Estimates, from a fitted model

For each compound: ML-estimated fundamental band gap [eV]; ML-estimated shear modulus [GPa]
Mn2Fe2O7: 1.3 86
Cmce P0.6Te0.4: 1.2 11.8
Nb0.08O10Ta1.92TeZn2: 3.7 68
NaLaGa4S8: 3.2 21.4
Mn0.92Co0.08SiN2: 3.4 97
Cu2.5Pt0.5AsSe4 (I-42m, No. 121): 0.59 24.9
Al0.58Fe1.42NiO4: 2.1 74
BaB2Se4: 2.9 14.4
Ag2BiS3: 0.8 15.2
As2S2.85Se0.15: 2.3 12.0
Pr2Zr2S2O5: 3.1 64
Ca0.3Tb0.7MnO3: 1.5 83
La2Mg0.88Zn0.12PdO6: 1.9 71
TmSr2NbO6: 3.9 78
LiCo(IO3)4 (P-1, No. 2): 3.0 21.2
Cs2Zn0.98Mg0.02Sn3S8: 2.8 11.6
Hg4Sb2I3: 1.5 9.9
Na3Pr0.02Nd0.98Sb2: 0.75 22.0
Na2Cd3(GeS4)2: 2.9 14.0
Na2AgPSe4: 2.2 10.1
Rb0.03Cs0.97Br: 7.1 8.4
AlCoTe2: 0.75 20.6
Zn0.99Ga0.01Sb0.01S0.99: 3.5 32.3
CsYbCd0.5Zn0.5S3: 2.7 17.4
CsSn0.1Ge0.9Br3: 2.4 7.8
SrMn1.6Co0.4As2: 0.56 34.1
BeS0.79Se0.21: 4.1 64
LaCrS2.76Te0.24: 0.9 43.5
Nd4Ti(SeO)4: 0.41 37.3
Ge2.7Si0.3N4: 3.5 108
MgSn0.6Ge0.4O3 (C2/c, No. 15): 4.6 77
In5Ag0.48Au0.52S8: 1.6 21.3